Surrogate-model predictions

- Pnma Ni2Ge(100) on Pm-3m YMg(110): ML-r²SCAN+rVV10 W_sep 2.95 J m⁻²
- V (100)/CuTe (001) junction: ML-r²SCAN+rVV10 W_sep 2.24 J m⁻²
- Cmcm FeAl6(001) on P63/mmc Sr(0001): ML-r²SCAN+rVV10 W_sep 1.83 J m⁻²
- Pmmn CuTe(001) on Fm-3m MnO(100): ML-r²SCAN+rVV10 (remark: this method failed a lab check: work of separation) W_sep 0.57 J m⁻²
- I4/mcm W2B(101) on P63mc Ru7B3(11-20): ML-r²SCAN+rVV10 W_sep 6.27 J m⁻²
- CoAl (110) on top of SrO (110): ML-r²SCAN+rVV10 (remark: this method failed a lab check: a work of adhesion's change between two substrates) W_sep 1.34 J m⁻²
- Hf5Te4 (100)/GeSb2Te4 (0001) junction: ML-r²SCAN+rVV10 (remark: this method failed a lab check: work of separation) W_sep 0.41 J m⁻²
- Pm-3m HoTl(110) on R-3c Zr3O(10-11): ML-r²SCAN+rVV10 W_sep 2.63 J m⁻²
- P31c Ge3N4(10-10) on F-43m LiZnN(110): ML-r²SCAN+rVV10 W_sep 2.42 J m⁻²
- Sn(100) on Si-ended CoSi(111) (FeSi structure): ML-r²SCAN+rVV10 (remark: this method has passed no lab check, and failed one on pairs that react) W_sep 2.16 J m⁻²
- Pm-3m TbMg(100) on Cmcm InPO4(011): ML-r²SCAN+rVV10 (remark: this method failed a lab check: work of separation) W_sep 3.82 J m⁻²
- TbAs (100)/TiNiSn (110) junction: ML-r²SCAN+rVV10 (remark: this method failed a lab check: work of separation) W_sep 1.93 J m⁻²
- P6/mmm CoSn(0001) on Cmcm ZrSi(001): ML-r²SCAN+rVV10 W_sep 3.56 J m⁻²
- Fm-3m ZrB12(111) on P6/mmm YCu5(0001): ML-r²SCAN+rVV10 W_sep 5.24 J m⁻²
- InGaN2 (100) [wurtzite (11-20)]/BeTe (110) junction: ML-r²SCAN+rVV10 W_sep 1.06 J m⁻²
- CdZnTe2 (001) [zincblende (100)]/BP (100) junction: ML-r²SCAN+rVV10 W_sep 1.49 J m⁻²
- Rh (111)/α-W (111) junction: ML-r²SCAN+rVV10 W_sep 5.51 J m⁻²
- NiSi (001)/TiGe2 (111) junction: ML-r²SCAN+rVV10 W_sep 2.2 J m⁻²
- Pd4Se (001)/YN (100) junction: ML-r²SCAN+rVV10 (remark: this method failed a lab check: work of separation) W_sep 2.3 J m⁻²
- TmMg (110)/PdTe (0001) junction: ML-r²SCAN+rVV10 W_sep 3.12 J m⁻²
- InGaP2 (112) [zincblende (110)]/Cu2S (101) junction: ML-r²SCAN+rVV10 W_sep 0.96 J m⁻²
- Pnnm FeSe2(001) on I4122 CdAs2(110): ML-r²SCAN+rVV10 W_sep 0.92 J m⁻²
- Ta2C (0001)/AuSn (10-10) junction: ML-r²SCAN+rVV10 W_sep 3.27 J m⁻²
- MnSb (10-11)/CaZn2As2 (10-11) junction: ML-r²SCAN+rVV10 (remark: this method failed a lab check: work of separation) W_sep 0.96 J m⁻²